These calculated values have been blurred a little, so none is exact

Q: What does approximate HSE06 give for the F_N-F_i complex in wurtzite GaN (P63mc) (remark: F_i can rearrange into a lower defect)?
A: The binding energy of the complex formed via F_N(+2) + F_i(-1) → F_N–F_i(+1) is 2.71 eV.

Task: estimate the approximate HSE06 result for Mg on Hf's site next to Mg on Hf's site in monoclinic HfO2 (remark: the host may rearrange around Mg_Hf–Mg_Hf(0)).
Answer: binding energy with pair and constituents neutral 0.24 eV

Task: estimate the approximate HSE06 result for Cl on O's site next to interstitial H in Cu2O (Pn-3m) (remark: the host may rearrange around Cl_O(-1); the host may rearrange around H_i(-1)).
Answer: binding energy at E_F = the conduction band's bottom 0.74 eV

Q: What does approximate HSE06 give for the first-neighbour pair formed by the O vacancy and Zr at a site normally held by Si in α-quartz SiO2 (remark: Zr_Si–v_O(+2) may not be converged)?
A: The complex binding energy, Zr_Si(0) + v_O(+2) → Zr_Si–v_O(+2) is 1.62 eV.

Q: What does approximate HSE06 give for a single O vacancy paired with an extra H atom between lattice sites at nearest-neighbour distance in hafnon, HfSiO4?
A: The neutral-state association energy is 2.79 eV.

Q: What does approximate HSE06 give for the F_O-La_Zr complex in ZrSiO4 (I41/amd)?
A: The binding energy for E_F pinned at mid-gap is 0.49 eV.

Q: What does approximate HSE06 give for indium on the tin site beside aluminum replacing a tin atom in rutile SnO2?
A: The binding energy (positive if they attract) (Al_Sn(0) + In_Sn(-1) → Al_Sn–In_Sn(-1)) is -0.01 eV.

Q: What does approximate HSE06 give for Si on Ge's site next to interstitial F in diamond-cubic Ge (Fd-3m)?
A: The binding energy associated with Si_Ge(0) + F_i(-1) → Si_Ge–F_i(-1) is -0.02 eV.

Q: What does approximate HSE06 give for substitutional Sn on the Ge sublattice beside a C_Si substitution in zinc-blende SiGe (F-43m) (an ordered alloy) (remark: C_Si–Sn_Ge(0) can rearrange into a lower defect; C_Si(0) can rearrange into a lower defect; Sn_Ge(0) can rearrange into a lower defect)?
A: The charge-neutral pair binding energy is 0.48 eV.

Task: estimate the approximate HSE06 result for one Zr atom in place of a host Al atom directly beside a vacancy on the N sublattice in 2H-AlN.
Answer: fixed-charge binding energy for Zr_Al(-1) + v_N(-1) → Zr_Al–v_N(-2) 4.03 eV

Q: What does approximate HSE06 give for the C_Al-Zn_Al complex in α-Al2O3 (remark: C_Al–Zn_Al(-6) has rearranged away from the named sites; the host may rearrange around C_Al–Zn_Al(-6); C_Al–Zn_Al(-6) may not be converged; the host may rearrange around C_Al(-3))?
A: The binding energy of the pair in charge state -6 is 2.5 eV.

Q: What does approximate HSE06 give for the Al_La-F_O complex in hexagonal La2O3?
A: The binding energy (attraction positive) for Al_La(0) + F_O(+1) → Al_La–F_O(+1) is 0.59 eV.

Q: What does approximate HSE06 give for a complex of Te in place of one As atom and a V_Ga vacancy in zinc-blende GaAs (F-43m) (remark: v_Ga can rearrange into a lower defect)?
A: The Fermi-level-dependent binding energy at the conduction band's bottom is 1.91 eV.

Q: What does approximate HSE06 give for H at an interstitial site paired with a single O atom replacing C at nearest-neighbour distance in 4H-SiC (P63mc)?
A: The binding energy of the +3 complex is -0.84 eV.

Q: What does approximate HSE06 give for the nearest-neighbour configuration of a vacancy left by a missing In atom and Mg substituting for Zn in InGaZnO4 (P2/m) (an ordered alloy) (remark: Mg_Zn–v_In(-2) can rearrange into a lower defect; Mg_Zn–v_In can rearrange into a lower defect)?
A: The binding energy evaluated at mid-gap is 0.01 eV.

Q: What does approximate HSE06 give for Ta on Hf's site next to a vacancy of Hf in Hf0.5Zr0.5O2 in hafnia's polar orthorhombic form, with Hf and Zr in alternate (001) planes (remark: the host may rearrange around Ta_Hf–v_Hf(0); v_Hf(0) can rearrange into a lower defect; the host may rearrange around v_Hf(0); v_Hf can rearrange into a lower defect)?
A: The binding energy in the neutral charge state is 3.13 eV.

Q: What does approximate HSE06 give for aluminum at a zirconium site next to hafnium at a zirconium site in monoclinic ZrO2 (P21/c)?
A: The binding energy in the neutral charge state is -0.09 eV.

Q: What does approximate HSE06 give for C at a Si site next to an extra, interstitial Co atom in diamond cubic Si?
A: The binding energy (positive if they attract) (Fermi level at the conduction band's bottom) is 0.31 eV.

Q: What does approximate HSE06 give for Se on S's site next to Ti on Mo's site in 2H-MoS2?
A: The neutral binding energy is 0.03 eV.

Task: estimate the approximate HSE06 result for Cl on O's site next to Sn on Zn's site in wurtzite ZnO.
Answer: binding energy with the Fermi level at the valence band's top -1.32 eV

Task: estimate the approximate HSE06 result for the H_i defect and substitutional F on the O site side by side in monoclinic Ga2O3.
Answer: E_B (neutral) 0.22 eV

Task: estimate the approximate HSE06 result for a Si atom occupying an Y site next to substitutional Si on the Y sublattice in bixbyite Y2O3 (remark: the host may rearrange around Si_Y–Si_Y(0)).
Answer: energy released by the reaction Si_Y(-1) + Si_Y(+1) → Si_Y–Si_Y(0) 0.82 eV

Q: What does approximate HSE06 give for nitrogen replacing a phosphorus atom next to sulfur at a phosphorus site in zinc-blende InP?
A: The neutral complex dissociation energy is -0.09 eV.

Task: estimate the approximate HSE06 result for the F_O-Sc_Ti complex in antiferrodistortive SrTiO3 (remark: sensitive to the host's soft mode; the perfect host can distort, which the reference lacks).
Answer: energy gain upon F_O(+1) + Sc_Ti(-1) → F_O–Sc_Ti(0) 0.27 eV